Surrogate-model predictions for possibly hypothetical materials (not first-principles results)

We ran ML-HSE on Zn3In6P8 (I-4m2) and found that its predicted bandgap is 1.3 eV.